ML-r2SCAN+rVV10 predicts that Mo3K2Se18 (P21) (remark: without LO-TO splitting) has a highest-frequency Γ mode without LO–TO splitting of 326 cm^-1.

ML-HSE06 gives substitutional Si on the Al site (Si_Al) in 3C-AlN (remark: further charges may be stable) a transition level ε(+/0) measured from the VBM of 4.47 eV.

ML-r2SCAN gives a largely disordered Au3Al gate electrode on amorphous Al2O3 (remark: a learned potential made the glass; this method failed a lab check) an effective metal work function of 4.46 eV.

ML-r2SCAN+U gives GaCrV2OF7 (P312) a hole mass of 25.5 m₀.

ML-r2SCAN predicts that a neutral C-site vacancy (V_C) in Mn3GeC (I4/mcm) (C-rich chemical potentials) has a defect formation energy of 0.73 eV.

ML-r2SCAN predicts that a crystalline Mo gate electrode on amorphous ZrO2 (remark: a learned potential made the glass; this method failed a lab check) has an effective metal work function of 3.96 eV.

ML-r2SCAN+D3 gives glassy GeAsSe (atomic ratio Ge:As:Se = 32:25:43) (remark: a learned potential made the glass) an estimated bandgap without tail states of 1.42 eV.

ML-r2SCAN predicts that ZrBa3S5 (P4/mmm) has a high-frequency dielectric constant ε∞ (r2SCAN) of 5.91.